Estimated by a model fitted to DFT

crystal, symmetry, case, method, remark, result
zinc monoxide, -, chlorine–zinc complex (Cl(i)–Zn(i)), ML-predicted DFT-HSE06, -, binding energy E_b (positive means attraction) for Cl(i)^{+1} + Zn(i)^{+2} + 2 e⁻ ⇌ (Cl(i)–Zn(i))^{+1} -0.12 eV
cubic diamond (carbon), -, chromium–lithium complex (Cr(i)–Li(i)), ML-DFT-HSE06, shallow levels aren't counted, (+3/+2) thermodynamic transition level above the valence band edge 0.52 eV
strontium titanium trioxide, "I4/mcm, no. 140", "vacancy-assisted diffusion of substitutional fluorine on oxygen sites, tetragonal, charge state +1", ML-estimated DFT-HSE06, -, migration barrier 1.81 eV
h-boron nitride, -, antimony–strontium complex (Sb(B)–Sr(B)), ML-DFT-HSE06, -, binding energy E_b (positive means attraction) for Sb(B)^{+2} + Sr(B)^{-1} ⇌ (Sb(B)–Sr(B))^{+1} 2.45 eV
zinc-blende GaAs, F-43m, Sr on Ga's site next to interstitial Cl, ML-DFT-HSE06, shallow levels aren't counted, (0/-2) thermodynamic transition level above the valence band edge 1.03 eV
4H-carborundum, -, chlorine–tellurium complex (Cl(C)–Te(Si)), ML-predicted DFT-HSE06, shallow levels aren't counted, (0/-1) thermodynamic transition level below the conduction band edge 0.17 eV
alpha-aluminum(III) oxide, -, interstitial nitrogen neighboring interstitial vanadium, ML-estimated DFT-HSE06, shallow levels aren't counted, (+2/+1) thermodynamic transition level above the valence band edge 3.16 eV
germanium, -, "vacancy-assisted diffusion of substitutional hafnium on germanium sites, charge state -1", ML-predicted DFT-r2SCAN, -, migration barrier 1.61 eV
aluminium nitride, -, oxygen–tantalum complex (O(N)–Ta(Al)), surrogate DFT-HSE06, -, binding energy E_b (positive means attraction) for O(N)^{-1} + Ta(Al)^{0} ⇌ (O(N)–Ta(Al))^{-1} 1.78 eV
β-gallium sesquioxide, -, molybdenum–hydrogen complex (Mo(Ga)–H(i)), ML-predicted DFT-HSE06, shallow levels aren't counted, (+4/+3) thermodynamic transition level above the valence band edge 1.08 eV
zircon (ZrSiO4), -, antimony–nickel complex (Sb(Zr)–Ni(i)), ML-estimated DFT-HSE06, -, binding energy E_b (positive means attraction) for neutral defects 0.9 eV
trisilicon tetranitride, "P63/m, no. 176", "titanium hopping between interstitial positions, β-phase, charge state +4", ML-estimated DFT-r2SCAN, -, migration barrier 0.57 eV